Estimated by a model fitted to DFT

At the ML-HSE06 level, a Be_Zr substitution paired with Ga at an O site in HfZrO4 (space group Pc) (an ordered alloy) (remark: shallow levels aren't counted) shows a -4/-5 level relative to the VBM of 5.24 eV. According to estimated HSE06, the Ge_Si substitutional defect and the Fe interstitial on neighbouring sites in 4H-SiC (remark: shallow levels aren't counted) has a thermodynamic +2/+1 level above the valence band of 0.36 eV. According to ML-HSE06, a nearest-neighbor pair of Mo at a Zr site and substitutional Ba on the Zr sublattice in monoclinic ZrO2 (remark: shallow levels aren't counted) has a transition level for -2/-3 relative to the VBM of 4.93 eV. According to estimated HSE06, Zr at a site normally held by Hf in the first coordination shell of a single Nb atom replacing Hf in m-HfO2 (remark: shallow levels aren't counted) has a ε(+1/0) − E_V of 3.75 eV. At the surrogate HSE06 level, a complex of a Be atom occupying a Si site and a V_O vacancy in α-quartz SiO2 (remark: shallow levels aren't counted) shows a 0/-1 level, VBM-referenced of 4.52 eV. According to ML-HSE06, an O vacancy beside Mn in place of one Al atom in α-Al2O3 (space group R-3c) (remark: shallow levels aren't counted) has a +2/+1 level relative to the VBM of 2.33 eV. At the ML-predicted HSE06 level, the 1NN complex of Ti substituting for Sn with an empty Sn lattice site in rutile SnO2 (remark: shallow levels aren't counted) shows an energy of the +2/+1 transition above the valence band top of 0.16 eV. According to ML-predicted HSE06, Sn substituting for Ga directly beside the Be_i defect in wurtzite GaN (remark: shallow levels aren't counted) has a transition level above valence band (+3/+1) of 2.64 eV. According to ML-HSE06, the first-neighbour pair formed by the Nb_Ga substitutional defect and the Ga_i defect in β-Ga2O3 (space group C2/m) (remark: shallow levels aren't counted) has a +5/+3 charge-state transition energy above the VBM of 2.02 eV. At the ML-predicted HSE06 level, Ti on Si's site next to Zr on Hf's site in hafnon, HfSiO4 (remark: shallow levels aren't counted) shows a thermodynamic charge transition level (0/-1) from the valence band of 4.66 eV. At the ML-predicted HSE06 level, the nearest-neighbour configuration of Te at a site normally held by Si and Ag at a site normally held by Si in Si-I (remark: shallow levels aren't counted) shows a 0/-1 thermodynamic level (from VBM) of 0.91 eV. According to surrogate HSE06, C on Ge's site next to interstitial Ni in zinc-blende SiGe (an ordered alloy) (remark: shallow levels aren't counted) has a transition level above valence band (+1/0) of 0.01 eV.